Estimated by a model fitted to DFT

- zircon-type ZrSiO4, Br hopping between interstitial positions, 1+ charge state: ML-predicted r2SCAN meta-GGA migration barrier 0.27 eV
- 4H-silicon carbide, complex of Pt incorporated on the Si sublattice and a Ni interstitial defect: ML-estimated HSE06 hybrid DFT association energy (Fermi energy at mid-gap, energy cost of separating the pair) 1.1 eV
- tetragonal rutile tin dioxide, complex of Br incorporated on the O sublattice and a vacant Sn site: ML-predicted HSE06 hybrid DFT association energy (neutral pair from neutral constituents, energy cost of separating the pair) 4.42 eV
- wurtzite aluminum nitride, Fe hopping between interstitial positions, 1+ charge state: ML-r2SCAN meta-GGA migration barrier 1.19 eV
- InGaZnO4 in P2/m, Mg on In's site next to interstitial O, an ordered alloy: ML-HSE06 hybrid DFT (remark: shallow levels aren't counted) trap depth Ec − Et (+/0) 2.63 eV
- cuprite cuprous oxide, complex of C incorporated on the O sublattice and a F interstitial defect: estimated HSE06 hybrid DFT association energy (Fermi energy at mid-gap, energy cost of separating the pair) 0.71 eV
- low quartz (silica), complex of Al incorporated on the Si sublattice and Sc incorporated on the Si sublattice: ML-predicted HSE06 hybrid DFT association energy (Fermi energy at mid-gap, energy cost of separating the pair) -1.26 eV
- monoclinic HfO2 in P21/c, K on Hf's site next to Y on Hf's site: ML-predicted HSE06 hybrid DFT association energy (K_Hf (q = +1) + Y_Hf (q = 0) ⇌ (K_Hf-Y_Hf) (q = +1), energy cost of separating the pair) 0.44 eV
- wurtzite beryllium oxide, complex of As incorporated on the O sublattice and Li incorporated on the Be sublattice: ML-predicted HSE06 hybrid DFT (remark: shallow levels aren't counted) trap level Et − Ev (−/2−) 4.79 eV
- diamond cubic Si in Fd-3m, C on Si's site next to interstitial Si: ML-predicted HSE06 hybrid DFT (remark: shallow levels aren't counted) trap depth Ec − Et (2+/0) 0.8 eV
- h-boron nitride in P6_3/mmc, complex of In incorporated on the B sublattice and Nb incorporated on the B sublattice: estimated HSE06 hybrid DFT (remark: shallow levels aren't counted) trap level Et − Ev (−/2−) 5.04 eV
- 2H-tungsten diselenide, complex of Be incorporated on the W sublattice and a Cr interstitial defect: ML-HSE06 hybrid DFT association energy (Be_W (q = -3) + Cr_i (q = +1) ⇌ (Be_W-Cr_i) (q = -2), energy cost of separating the pair) 2.99 eV
- wurtzite zinc oxide, complex of Ti incorporated on the Zn sublattice and a H interstitial defect: surrogate HSE06 hybrid DFT (remark: shallow levels aren't counted) trap level Et − Ev (3+/2+) 1.92 eV
- ordered Hf0.5Zr0.5O2 in Pc, complex of Lu incorporated on the Hf sublattice and a Li interstitial defect, ordered arrangement of the alloy atoms: ML-estimated HSE06 hybrid DFT association energy (Fermi energy at mid-gap, energy cost of separating the pair) 0.23 eV
- orthorhombic yttrium fluoride, As hopping between interstitial positions, 3+ charge state: ML-estimated HSE06 hybrid DFT migration barrier 1.73 eV
- beta-Ga2O3 in C2/m, Li on Ga's site next to Mo on Ga's site: surrogate HSE06 hybrid DFT (remark: shallow levels aren't counted) trap level Et − Ev (2+/+) 0.79 eV
- bixbyite indium oxide, complex of Li incorporated on the In sublattice and S incorporated on the O sublattice: ML-predicted HSE06 hybrid DFT association energy (Li_In (q = 0) + S_O (q = +4) ⇌ (Li_In-S_O) (q = +4), energy cost of separating the pair) 5.4 eV
- ceria (CeO2) in Fm-3m, C on O's site next to N on O's site: surrogate HSE06 hybrid DFT (remark: shallow levels aren't counted) trap level Et − Ev (3+/+) 2.53 eV
- hexagonal gallium nitride, complex of Ge incorporated on the Ga sublattice and a Be interstitial defect: ML-HSE06 hybrid DFT association energy (neutral pair from neutral constituents, energy cost of separating the pair) 0 eV
- zinc-blende gallium arsenide, complex of O incorporated on the As sublattice and Ti incorporated on the Ga sublattice: ML-estimated HSE06 hybrid DFT association energy (O_As (q = 0) + Ti_Ga (q = 0) ⇌ (O_As-Ti_Ga) (q = 0), energy cost of separating the pair) 0.94 eV
- theta-alumina, complex of Ba incorporated on the Al sublattice and W incorporated on the Al sublattice: ML-estimated HSE06 hybrid DFT association energy (neutral pair from neutral constituents, energy cost of separating the pair) 3.6 eV
- HfSiO4 in I41/amd, I migration by the interstitial mechanism, zircon-type, charge +3: ML-predicted r2SCAN meta-GGA migration barrier 1.38 eV
- hexagonal lanthanum oxide, complex of Fe incorporated on the La sublattice and a N interstitial defect: surrogate HSE06 hybrid DFT association energy (Fe_La (q = 0) + N_i (q = +1) ⇌ (Fe_La-N_i) (q = +1), energy cost of separating the pair) 0.85 eV
- CaF2 (calcium fluoride) in Fm-3m, complex of Zn incorporated on the Ca sublattice and a Cl interstitial defect: ML-estimated HSE06 hybrid DFT association energy (Zn_Ca (q = 0) + Cl_i (q = 0) ⇌ (Zn_Ca-Cl_i) (q = 0), energy cost of separating the pair) 0.68 eV
- α-germanium, complex of a H interstitial defect and a N interstitial defect: ML-predicted HSE06 hybrid DFT association energy (H_i (q = +1) + N_i (q = -1) ⇌ (H_i-N_i) (q = 0), energy cost of separating the pair) 2.24 eV
- cubic diamond (carbon), complex of a Si substitutional and a Mn interstitial defect: surrogate HSE06 hybrid DFT association energy (Si_C (q = 0) + Mn_i (q = +1) ⇌ (Si_C-Mn_i) (q = +1), energy cost of separating the pair) 0.47 eV
- molybdenite (molybdenum disulfide) in P6_3/mmc, complex of Sr incorporated on the Mo sublattice and a Cu interstitial defect: ML-estimated HSE06 hybrid DFT association energy (Sr_Mo (q = -2) + Cu_i (q = +1) ⇌ (Sr_Mo-Cu_i) (q = -1), energy cost of separating the pair) 1.06 eV
- rutile germanium dioxide, Fe hopping between interstitial positions, 1+ charge state: ML-estimated r2SCAN meta-GGA migration barrier 0.39 eV
- β-silicon nitride, complex of B incorporated on the Si sublattice and Lu incorporated on the Si sublattice: estimated HSE06 hybrid DFT association energy (Fermi energy at the valence band edge, energy cost of separating the pair) 1.29 eV
- Si2N2O in Cmc21, F on O's site next to Sc on Si's site: surrogate HSE06 hybrid DFT association energy (neutral pair from neutral constituents, energy cost of separating the pair) 5.44 eV
- zinc-blende InP in F-43m, La on In's site next to a vacancy of In: estimated HSE06 hybrid DFT association energy (neutral pair from neutral constituents, energy cost of separating the pair) 0.54 eV
- monoclinic ZrO2 in P21/c, Ca on Zr's site next to interstitial Fe: surrogate HSE06 hybrid DFT association energy (neutral pair from neutral constituents, energy cost of separating the pair) 4.77 eV